Properties predicted by machine learning for possibly hypothetical materials

Formula, Space group, Method, Widest phonon gap [cm-1]
(H3O)ZnCl3, P-62m, ML-r2SCAN+rVV10, 1817
perovskite InSmO3, -, ML-r²SCAN, 7
NbSrO2I, "P-6m2, hexagonal", ML-r2SCAN+U, 68
CoAsO4, "Cmcm, orthorhombic", ML-r2SCAN+U, 154
CsVS2O8, "R-3, rhombohedral", ML-r2SCAN+U, 288
lithium scandium palladium bromide Li4ScPd2Br9, "C2/m, monoclinic", ML-r2SCAN+rVV10, 17
ZnSb4Pt, "P-1, triclinic", ML-r²SCAN, 0
CuSb2As4O14, "P-1, triclinic", ML-r²SCAN, 124
In2TeO6, Pnnm, ML-r²SCAN, 30
ZnBaOTe, "P63mc, hexagonal", ML-r²SCAN, 172
MoZn7, Fm-3m, ML-r²SCAN, 5
Fe2Sr3O5Cl2, "I4/mmm, tetragonal", ML-r2SCAN+U+rVV10, 50
AgLi3Sb4Cl12F4, "P21/c, monoclinic", ML-r2SCAN+U, 42
RbCrV2O7, P21/c, ML-r2SCAN+U, 136
Pr3SbO7, "Cmcm, orthorhombic", ML-r²SCAN, 9
NaScSe2, R-3m, ML-r2SCAN+rVV10, 3
Y3In5S12, P21/m, ML-r²SCAN, 4
thallium gallium disulfide (TlGaS2), "P1, triclinic", ML-r²SCAN, 35
Ni3VSe4, P-43m, ML-r²SCAN, 56
Ba3B2O6, P-1, ML-r2SCAN+rVV10, 252
magnesium manganese niobium oxide Mg7Mn18Nb2O37, "P2/c, monoclinic", ML-r2SCAN+U, 4
rubidium periodate (RbIO4), "Pnma, orthorhombic", ML-r²SCAN, 440
Rb(XeF2)2(PF6), I4/mcm, ML-r2SCAN+rVV10, 167
sodium aluminum fluoride Na2AlF5, "Immm, orthorhombic", ML-r2SCAN+U, 24
zirconium gallium carbide Zr6Ga2C, "P21/c, monoclinic", ML-r²SCAN, 209
intermetallic Ca4Y4Al2Ir7, "P63/mmc, hexagonal", ML-r²SCAN, 84
Sn3Cu3As3SO2, "R3m, rhombohedral", ML-r²SCAN, 78
yttrium niobate (YNbO4), "Fm-3m, cubic", ML-r²SCAN, 69
cesium zinc fluoride Cs4Zn3F10, "Cmce, orthorhombic", ML-r²SCAN, 15
TbCs8BS9, "P-3, trigonal", ML-r2SCAN+rVV10, 336
Sc5CN4, "R-3m, rhombohedral", ML-r²SCAN, 0
H-phase AlTi2N, -, ML-r²SCAN, 149